Throughout this document, values are a machine-learned model's estimates of what the named functional would produce, not calculations or measurements. Some random noise has been added.

What does ML-estimated r²SCAN give for the segregation energy of Zn (hcp) on SiGe(001) with the Na_i defect at the interface (remark: an idealized interface)? -1.7 eV.
Estimated segregation energy (best interface site versus semiconductor bulk, negative values favour pile-up) for molybdenum at an interstitial site at the Si(111) face beneath a layer of ScRu (remark: an idealized interface) (ML-estimated r²SCAN): about -2.87 eV.
The ML-estimated r²SCAN data give the segregation energy per atom (most stable interface position minus a position inside the semiconductor) for the boron-on-Si substitution at the plane of contact between TaRu and Si(111) (remark: an idealized interface) as about -0.8 eV.
The predicted dopant segregation energy (best interface site relative to the semiconductor interior, negative if the interface is preferred) for an interface between Ni (fcc) and Si(001) containing hafnium at an interstitial site (remark: an idealized interface), using ML-estimated r²SCAN, is about -4.0 eV.
Here the segregation energy (minimum dopant energy over interface sites minus its energy within the semiconductor) for one tungsten atom in an interstitial position located at the Si(110)/ZrC boundary (remark: an idealized interface) is given by ML-estimated r²SCAN as -2.18 eV.
